Output of a DFT surrogate for materials that may not exist (not simulated directly):

SrCr2ScS4 (space group P2/m, monoclinic) by ML-r²SCAN => absorption of a small sphere in water (700 to 1350 nm) 12.6 μm²/μm³
ThSc2Ni (space group Pnma) by ML-r²SCAN => resistivity times mean free path along best axis 24.5 ×10⁻¹⁶ Ω m²
YMnAl2 (space group Cmcm, orthorhombic) by ML-r²SCAN => Debye temperature 451 K
La2In15Sn2 (space group R-3m, rhombohedral) by ML-r²SCAN => resistivity times mean free path along worst axis 20.4 ×10⁻¹⁶ Ω m²
Ca6N3H2Cl (space group P-3m1, trigonal) by ML-r²SCAN => distance to the next valence band 0.001 eV
CsCuF3 (space group I4/mcm, tetragonal) by ML-r²SCAN => hole density of states mass 7.2 m_e
NaFe3Al9 (space group C2/m, monoclinic) by ML-r²SCAN => universal anisotropy index 0.29
BaAlIn2NiRhSe6 (space group Imm2, orthorhombic) by ML-r2SCAN+rVV10 shifted to the HSE06 gap => refractive index at 589 nm (along c) 3.40
YNi4Au (space group F-43m) by ML-r²SCAN => transverse sound speed 2.62 km/s
Ba2FeOsO6 (space group C2/m, monoclinic) by ML-r2SCAN+U and HSE06 => refractive index 2.40
BaCoTeO6 (space group P312) by ML-r2SCAN+U and HSE06 => largest shear d 8.3 pC/N
La3Ge2Pd4Pt2(114) slab (space group Immm, orthorhombic) by ML-r²SCAN => tensile surface stress averaged over directions 0.96 N/m
La6Mg3Cu17Si2 (space group Pmm2, orthorhombic) by ML-r²SCAN => unscreened plasma energy of free electrons 3.01 eV
NH4Ga(CO3)(OH)2 (space group P-1, triclinic) by ML-r2SCAN+rVV10 => vibrational free energy (600 K) 124 meV/atom
ordered HfTe0.5Se1.5 (space group P2/m, monoclinic) by ML-r²SCAN => absorption of a small sphere in water (400 to 700 nm) 17.0 μm²/μm³
Ba4MgCd3P6 (space group P2_1/m, monoclinic), 300 K by ML-r2SCAN+rVV10 => median lifetime (heat carriers) 16.6 ps